| Crystal | Space group | Case | Theory | Migration energy barrier [eV] |
|---|---|---|---|---|
| orthorhombic Ta2NbW4 | Fmmm, #69 | Nb vacancy migration, path: the easiest | ML-r²SCAN on a learned potential's paths | 1.81 |
| LiBa2BiSe | P63/mmc | Li migration by the interstitial mechanism, charge: 2, path: the easiest | ML-r²SCAN+rVV10 on a learned potential's paths | 0.50 |
| cubic Zn4Ge3Se | P-43m, #215 | Zn hopping between interstitial positions, ion charge: 2, path: the easiest | ML-HSE06 on a learned potential's paths | 0.30 |
| LiHgPS4 | I-4 | P migration by the interstitial mechanism, charge: 2, path: the easiest | ML-r²SCAN on a learned potential's paths | 0.74 |
| orthorhombic Bi2S3 | Pnma, #62 | Bi vacancy migration, ion charge: 3, path: the easiest | ML-r²SCAN+rVV10 on a learned potential's paths | 1.26 |
| CaO2 | Pa-3 | Ca migration by the vacancy mechanism, charge: 2, path: the easiest | ML-HSE06 on a learned potential's paths | 1.29 |
| tetragonal BeGa2Si2O8 | I4_1/acd, #142 | Si vacancy migration, ion charge: 3, path: the easiest | ML-HSE06 on a learned potential's paths | 2.36 |
| monoclinic Sr3ZrO5 | C2/m, #12 | Zr vacancy migration, ion charge: 2, path: the easiest | ML-HSE06 on a learned potential's paths | 2.64 |
| tetragonal CuAlSe2 | I-42d, #122 | Cu hopping between interstitial positions, ion charge: 1, path: the easiest | ML-HSE06 on a learned potential's paths | 0.09 |
| trigonal Cs14Mn2O9 | P-3, #147 | Cs vacancy migration, ion charge: 1, path: the easiest | ML-HSE06 on a learned potential's paths | 0.49 |
| tetragonal BeIn2S3 | P-4, #81 | Be hopping between interstitial positions, ion charge: 2, path: the easiest | ML-HSE06 on a learned potential's paths | 1.01 |
| rhombohedral ScHgB | R-3m, #166 | B vacancy migration, path: the easiest | ML-r²SCAN on a learned potential's paths | 2.13 |